Machine-learning estimates (not simulated directly):

Compound; Space group; Case; Theory; Remark; Transition level above valence band (+1/0) [eV]
GaAgO2; P6_3/mmc; point defect F_{O}; ML-HSE06 hybrid DFT; further charges may be stable; 2.1
Zn7P10; Fdd2; O on P's site; ML-DD-RSH-CAM; further charges may be stable; 1.6
Ga4Y2Sr6O15; C2; point defect Cr_{Ga}; ML-r2SCAN with HSE06 band edges; further charges may be stable; 3.3
Ga2S3; I4_1/amd; point defect F_{S}; ML-DD-RSH-CAM; further charges may be stable; 2.5
ZrBaO3; I4/mcm; point defect Ru_{O}; ML-r2SCAN+rVV10 with HSE06 band edges; further charges may be stable; 2.7
GaTeCl; Pnnm; point defect Si_{Ga}; ML-HSE06 hybrid DFT; further charges may be stable; 2.2
LiTaF6; R-3; S on F's site; ML-HSE06 hybrid DFT; further charges may be stable; 4.2
Cu2CdSiTe2Se2; Fmm2; Mg on Cu's site; ML-HSE06 hybrid DFT; further charges may be stable; 1.2
ordered AlTe0.5Se0.5; R3m; point defect F_{Se}; ML-HSE06 hybrid DFT; further charges may be stable; 0.8
ScCuSrTe2Se; Cmcm; point defect Zr_{Cu}; ML-r2SCAN+rVV10 with HSE06 band edges; further charges may be stable; 0.9
AlLaCaSiO6; F-43m; point defect O_{i}; ML-HSE06 hybrid DFT; further charges may be stable; 0.6
Cu2BeSiSe4; I-42m; Mg on Cu's site; ML-DD-RSH-CAM; further charges may be stable; 2.0